Neural-network predictions (not first-principles results)

Crystal	Symmetry	System	Functional	Defect formation energy [eV]
V2MgO4	I41/amd	Va_Mg[0] center, Mg-rich limit	ML-r2SCAN+U	4.7
ScAcO3	Pnma	Vac_O[0] center, O-rich limit	ML-r2SCAN meta-GGA	7.1
Hf2N	P-3m1	Vac_N[0] center, N-rich limit	ML-r2SCAN meta-GGA	4.0
WNiCaBaO6	F-43m	Vac_O[0] center, O-rich limit	ML-r2SCAN+U	5.6
Pd2Hf	P6/mmm	Vac_Pd[0] center, Pd-rich limit	ML-r2SCAN meta-GGA	1.9
GaCrVO6	P42nm	neutral O vacancy, O-rich	ML-r2SCAN meta-GGA	1.4
V18Zr5La3Ge4	P21/c	Va_V[0] center, V-rich limit	ML-r2SCAN meta-GGA	1.1
RuSr2O4	P21/c	Vac_Ru[0] center, Ru-rich limit	ML-r2SCAN meta-GGA	2.0
N2Cu2O2SeS	P4mm	Vac_Cu[0] center, Cu-rich limit	ML-r2SCAN meta-GGA	0.2
TmKS2	R-3m	Vac_S[0] center, S-rich limit	ML-r2SCAN meta-GGA	5.3
FeK4Te3	Cmc21	Vac_Te[0] center, Te-rich limit	ML-r2SCAN meta-GGA	3.5
SnK2Te5	I4/mcm	Vac_K[0] center, K-rich limit	ML-r2SCAN+rVV10	3.0
Lu2Si3O3N4	P-421m	Vac_O[0] center, O-rich limit	ML-r2SCAN meta-GGA	6.0
SrRhGa	Pnma	neutral Rh vacancy, Rh-rich	ML-r2SCAN meta-GGA	1.3
La2Cr3Ge6Pd2W2	P2/m	Vac_Ge[0] center, Ge-rich limit	ML-r2SCAN meta-GGA	1.9
Sb2GaN	P63/mmc	neutral N vacancy, N-rich	ML-r2SCAN meta-GGA	2.0
PdCuS2	Cmcm	Vac_S[0] center, S-rich limit	ML-r2SCAN meta-GGA	1.9
AgAsSe	Pnma	Vac_Ag[0] center, Ag-rich limit	ML-r2SCAN meta-GGA	0.2
Sr3Ti3O12In2	P-62m	Vac_Ti[0] center, Ti-rich limit	ML-r2SCAN meta-GGA	13.9
InTaU4Sb2N5	Cmm2	Vac_N[0] center, N-rich limit	ML-r2SCAN meta-GGA	3.4
Bi2GeS5	Cmc21	neutral S vacancy, S-rich	ML-r2SCAN meta-GGA	0.9
TiSrGeO5	P21/c	Vac_Ti[0] center, Ti-rich limit	ML-r2SCAN meta-GGA	14.7
Mg3Pt4Sr2	Cmce	Vac_Sr[0] center, Sr-rich limit	ML-r2SCAN meta-GGA	2.8
Mn5Si4	Pnma	Vac_Mn[0] center, Mn-rich limit	ML-r2SCAN meta-GGA	1.5